# Output of a DFT surrogate for real and hypothetical materials

crystal & theory & result \\
\hline
Si$_{2}$CN$_{4}$ (100) with a Cs$_{2}$ZrCl$_{6}$ (111) overlayer & ML-r²SCAN+rVV10 with HSE06 band edges & VBO (Cs$_{2}$ZrCl$_{6}$ − Si$_{2}$CN$_{4}$) -1.09 eV \\
ZnAl$_{2}$O$_{4}$ (100) with a cubic ZnS (110) overlayer & ML-r²SCAN+rVV10 with HSE06 band edges & VBO (ZnS − ZnAl$_{2}$O$_{4}$) 2.10 eV \\
SnSb$_{2}$Te$_{4}$ (0001) with a ZnV$_{2}$O$_{6}$ (201) overlayer & ML-r²SCAN+rVV10 with HSE06 band edges & VBO (ZnV$_{2}$O$_{6}$ − SnSb$_{2}$Te$_{4}$) -3.45 eV \\
MgTe$_{2}$O$_{5}$ (110) with a KBr (100) overlayer & ML-r²SCAN+rVV10 with HSE06 band edges & VBO (KBr − MgTe$_{2}$O$_{5}$) -1.00 eV \\
F-43m TiCoSb(100) on P42/mnm SnO2(100) & ML-r²SCAN+rVV10 with HSE06 band edges & VBO (TiCoSb − SnO$_{2}$) 2.65 eV \\
Cmcm InPO4(010) on P43212 ZnP2(001) & ML-r²SCAN+rVV10 with HSE06 band edges & VBO (InPO$_{4}$ − ZnP$_{2}$) -2.50 eV \\
SnO$_{2}$ (110) with an AgLaOS (001) overlayer, lattice match 3 & ML-r²SCAN+rVV10 with HSE06 band edges & VBO (AgLaOS − SnO$_{2}$) 2.89 eV \\
BAs (110) with a SrTa$_{2}$O$_{6}$ (001) overlayer & ML-r²SCAN+rVV10 with HSE06 band edges & VBO (SrTa$_{2}$O$_{6}$ − BAs) -4.16 eV \\